| compound | space group | system | method | remark | result |
|---|---|---|---|---|---|
| amorphous Ge41Ga25S34 | - | - | ML-r2SCAN+D3 | a learned potential made the glass | estimated band gap excluding tail states 1.58 eV |
| BeCu2SnSe2S2 | Pc | - | ML-GW (G₀W₀@HSE06) | - | estimated VBM–CBM gap 1.30 eV |
| barium magnesium silicide BaMg4Si2 | #65 | (110) surface plane | ML-BEEF-vdW, on RPBE's structures | - | ΔE_ads of H* (DFT, BEEF-vdW) -0.22 eV |
| amorphous Al56Si28Ge16 oxide | - | - | ML-r2SCAN with HSE06's shift | a learned potential made the glass; this method failed a lab check | estimated optical gap E_opt from Tauc extrapolation 5.18 eV |
| SnCd4HgCs2Te8 | #15 | - | ML-r2SCAN+rVV10 | - | formation energy from the elements -0.59 eV/atom |
| amorphous Fe62Si12B21Zr5 | - | - | ML-r2SCAN | a learned potential made the glass | formation energy per atom -0.09 eV/atom |
| Co(0001) on MgO(001) (rock salt structure) | - | - | ML-r2SCAN+rVV10 with HSE06 band edges | - | ΦBn 3.61 eV |
| rhodium boride Rh7B3 | #186 | - | ML-r2SCAN | - | ħω_p (r²SCAN) 2.85 eV |
| amorphous SiO2/HfO2 stack with an oxide layer whose cations are 50% scandium and 50% niobium | - | - | ML-r2SCAN | a learned potential made the glass; this method failed a lab check; the HfO2 is largely crystalline | Vth shift -0.106 V |
| GaNb4Pt5 intermetallic | #123 | - | ML-r2SCAN | - | formation energy from the elements -0.69 eV/atom |
| a-Ge58Te31Se11 | - | - | ML-r2SCAN+rVV10 | a learned potential made the glass | Young's modulus E 36.8 GPa |
| Sr2Ca2ZnNi3 intermetallic | #71 | - | ML-r2SCAN+rVV10 | - | formation energy from the elements -0.04 eV/atom |
| strontium europium copper oxide Sr2EuCu4O8 | #65 | (110) surface plane | ML-r2SCAN | - | work function 4.79 eV |
| YIn on top of gallium nitride (000-1) | - | - | ML-r2SCAN with HSE06 band edges | this method failed a lab check | ΦBn 0.47 eV |
| amorphous In65P35 oxide | - | - | ML-r2SCAN | a learned potential made the glass | static dielectric constant 11.5 |
| magnesium molybdenum oxide MgMoO4 | #13 | migration of the O vacancy, ion charge: -2, path: the easiest | ML-HSE06 on a learned potential's paths | - | activation energy for migration 1.01 eV |
| a-Hf32La28N8H32 (2.240 g/cm3) | - | - | ML-r2SCAN | a learned potential made the glass | static dielectric constant 16.9 |
| barium palladium phosphide Ba4PdP | #10 | - | ML-r2SCAN+rVV10, from the Fermi surface | - | ⟨ħω_p⟩ 1.64 eV |
| Rb4PoSe | #123 | (110) surface plane, from the bulk band edges | ML-HSE06 | - | IP 3.77 eV |
| rubidium silver zirconium oxide Rb2AgZrO4 | #70 | (001) surface plane | an ML model of the study of adsorption in HSE06+D4 (starting from r2SCAN+rVV10's structures) | - | hydrogen adsorption energy E_ads at the HSE06-D4 level -1.63 eV |
| barium iron gallium silicide BaFe2GaSi | #166 | - | ML-r2SCAN | - | shear modulus of elasticity 33.1 GPa |
| ZnGeSb2 | #115 | - | ML-r2SCAN | without LO-TO splitting | maximum zone-center phonon frequency (no LO-TO splitting) 231 1/cm |
| single-layer arsenene on a niobium (100) electrode | - | - | ML-r2SCAN+rVV10 | - | ideal work of separation (unrelaxed) 5.49 J/m² |
| Os2Ga intermetallic | #140 | - | ML-r2SCAN | - | ωp 4.76 eV |